At the ML-r²SCAN level, Ni3SnC(100) (space group Pm-3m) shows an adsorption energy of OOH by r2SCAN of 3.32 eV.

According to an ML model of the study of adsorption in HSE06+D4 (starting from r2SCAN's structures), Gd2Ti4TlW2O9(10-12) (space group P-3m1) has an adsorption energy of O by HSE06+D4 of -2.00 eV.

According to ML-RPBE, Sc2SrMnO6(111) (space group P2_1/c) has an adsorption energy of O by RPBE of 1.58 eV.

According to ML-RPBE, Bi5Se2(510) (space group C2/c) has an adsorption energy of C by RPBE of 4.21 eV.

At the ML model of the study of adsorption in HSE06+D4 (starting from r2SCAN's structures) level, Co2VO5(010) (space group Pnnm) shows an adsorption energy of Cl by HSE06+D4 of 0.19 eV.

According to an ML model of the study of adsorption in HSE06 (starting from r2SCAN's structures), the (105) surface of LaZrIn7Ir4Rh2 (space group I4/mmm) has an adsorption energy of CO by HSE06 of -2.29 eV.

At the ML model of the study of adsorption in HSE06+D4 (starting from r2SCAN's structures) level, Cu3Bi2IrO6(13-1) (space group C2/m) shows an adsorption energy of H2O by HSE06+D4 of -1.18 eV.

At the ML model of the study of adsorption in HSE06+D4 (starting from r2SCAN's structures) level, KBaB3O6(0001) (space group P6_322) shows an adsorption energy of F by HSE06+D4 of 1.71 eV.

According to ML-RPBE, Nb5Mo4Cu(001) (space group P4/mmm) has an adsorption energy of H by RPBE of -0.59 eV.

At the ML model of the study of adsorption in HSE06+D4 (starting from r2SCAN+rVV10's structures) level, URhV2(131) (space group Cmcm) shows an adsorption energy of S by HSE06+D4 of -3.39 eV.

At the ML model of the study of adsorption in HSE06 (starting from r2SCAN's structures) level, the (114) surface of Ni5In2Si (space group I4/mmm) shows an adsorption energy of H by HSE06 of -0.83 eV.

According to an ML model of the study of adsorption in HSE06+D4 (starting from r2SCAN+rVV10's structures), Hf2V2Ru3SeS11(110) (space group P2_1) has an adsorption energy of O by HSE06+D4 of 0.31 eV.

At the ML model of the study of adsorption in HSE06 (starting from r2SCAN's structures) level, ScMg2Sn(100) (space group P4/mmm) shows an adsorption energy of OH by HSE06 of -2.23 eV.

At the ML-r²SCAN level, Ru5Hg8(110) (space group I-43m) shows an adsorption energy of H by r2SCAN of -0.37 eV.

According to ML-RPBE, Zr5Ga3S(11-22) (space group P6_3/mcm) has an adsorption energy of CH3 by RPBE of -0.15 eV.

According to an ML model of the study of adsorption in HSE06 (starting from r2SCAN+rVV10's structures), La5Co2Al3(001) (space group Cmcm) has an adsorption energy of NH3 by HSE06 of -0.78 eV.